{"formula": "Au2In2Se3S", "sg": "C2", "xc": "ML-r2SCAN", "CBM effective mass [m_e]": 0.28}
{"formula": "SrSc2HfN4", "sg": "Cmcm", "xc": "ML-r2SCAN", "CBM effective mass [m_e]": 0.44}
{"formula": "AgMnF5", "sg": "C2/m", "xc": "ML-r2SCAN+U", "CBM effective mass [m_e]": 1.66}
{"formula": "Tl3Y3PaSe8", "sg": "R-3m", "xc": "ML-r2SCAN+rVV10", "CBM effective mass [m_e]": 1.63}
{"formula": "Te2PdO5", "sg": "Pnma", "xc": "ML-r2SCAN", "CBM effective mass [m_e]": 1.77}
{"formula": "Na2AgPS4", "sg": "P21", "xc": "ML-r2SCAN", "CBM effective mass [m_e]": 0.86}
{"formula": "C12H8LiF6N6P", "sg": "P-1", "xc": "ML-r2SCAN+rVV10", "CBM effective mass [m_e]": 5.9}
{"formula": "Cd4MgS5", "sg": "R3m", "xc": "ML-r2SCAN, without spin-orbit coupling, over all directions", "CBM effective mass [m_e]": 0.203}
{"formula": "Co5Mn2O2(AsO4)4", "sg": "C2", "xc": "ML-r2SCAN+U", "CBM effective mass [m_e]": 1.73}
{"formula": "LiSc2PSe2", "sg": "C222", "xc": "ML-r2SCAN+rVV10", "CBM effective mass [m_e]": 0.41}
{"formula": "Na8Zn4NiBi3O16", "sg": "P2/c", "xc": "ML-r2SCAN", "CBM effective mass [m_e]": 0.51}
{"formula": "Na2Y2TeSe3", "sg": "P4", "xc": "ML-r2SCAN", "CBM effective mass [m_e]": 0.50}
{"formula": "C16H13ClO3", "sg": "P-1", "xc": "ML-r2SCAN, without spin-orbit coupling, over all directions", "CBM effective mass [m_e]": 8.4}
{"formula": "Mo2PtPbSe3O16", "sg": "P2_1/m", "xc": "ML-r2SCAN", "CBM effective mass [m_e]": 3.8}
{"formula": "Ra2P2S6", "sg": "P-1", "xc": "ML-r2SCAN+rVV10", "CBM effective mass [m_e]": 1.05}
{"formula": "Sr4SeS3", "sg": "P21", "xc": "ML-r2SCAN+rVV10", "CBM effective mass [m_e]": 0.46}